These calculated values have been blurred a little, so none is exact

approximate HSE06 predicts that a nearest-neighbor pair of Li at a Ga site and a Ca_Ga substitution in wurtzite GaN (remark: the host may rearrange around Ca_Ga–Li_Ga(0)) has a 0/-2 level, VBM-referenced of 1.79 eV.
approximate HSE06 predicts that a nearest-neighbor pair of substitutional Hf on the Al sublattice and C replacing an Al atom in α-Al2O3 has a binding energy when E_F lies at the valence band's top of -0.43 eV.
approximate HSE06 predicts that S on the O site beside an In_Hf substitution in monoclinic HfO2 (P21/c) (remark: In_Hf–S_O(+5) can rearrange into a lower defect; In_Hf–S_O(+5) may not be converged; the host may rearrange around S_O(+6); S_O(+6) may not be converged; a level of In_Hf–S_O may be missing) has an energy gain upon In_Hf(-1) + S_O(+6) → In_Hf–S_O(+5) of 1.42 eV.
approximate HSE06 gives the B_Ga substitutional defect immediately neighbouring one H atom in an interstitial position in zinc-blende GaAs a transition level below conduction band (0/-1) of 0.32 eV.
approximate HSE06 predicts that a complex of the B_Si substitutional defect and Au on the Si sublattice at nearest-neighbour separation in silicon has a complex binding energy, Au_Si(-1) + B_Si(-1) → Au_Si–B_Si(-2) of -0.44 eV.
approximate HSE06 predicts that one Se atom in place of a host S atom in the first coordination shell of Re occupying one Mo site in bulk 2H-MoS2 has a ε(+1/0) above the valence band maximum of 0.58 eV.
approximate HSE06 gives one Zn atom in place of a host Ga atom and C on the O sublattice on neighbouring sites in β-Ga2O3 an energy of the -1/-2 transition above the valence band top of 4.41 eV.
approximate HSE06 gives a complex of a germanium atom occupying an aluminum site and a vacancy on the aluminum site in wurtzite AlN (P63mc) (remark: v_Al can rearrange into a lower defect) a reaction energy gain for Ge_Al(+1) + v_Al(+1) → Ge_Al–v_Al(+2) of -0.61 eV.
approximate HSE06 predicts that one F atom in an interstitial position next to N at a site normally held by O in crystalline InGaZnO4, with Ga and Zn ordered in rows (remark: N_O–F_i(0) can rearrange into a lower defect; the host may rearrange around N_O–F_i(0); N_O–F_i can rearrange into a lower defect; F_i can rearrange into a lower defect) has a binding energy (positive if they attract) (N_O(0) + F_i(0) → N_O–F_i(0)) of 1.5 eV.
approximate HSE06 predicts that P on Si's site next to Sc on Si's site in 4H-SiC has a binding energy (positive if they attract) (between neutral defects) of 3.38 eV.
approximate HSE06 gives a complex of a vacant Al site and a vacancy on the O site in rhombohedral LaAlO3 (R-3c) (remark: the host may rearrange around v_Al–v_O(+1)) a +1/-1 level, VBM-referenced of 1.23 eV.
approximate HSE06 gives the nearest-neighbour configuration of Sr substituting for Zr and N occupying one O site in monoclinic ZrO2 (P21/c) (remark: N_O–Sr_Zr(+5) may not be converged; the host may rearrange around Sr_Zr(0)) a binding energy of the pair in charge state +5 of 1.32 eV.